Gd8TiIn7SiO25 [P4/nbm], (001) surface by ML-r2SCAN → work function 3.61 eV
FeTaO$_4$ (iron(III) tantalate) [Cmmm], (010) facet by ML-r2SCAN → adsorption energy of S by r2SCAN 1.24 eV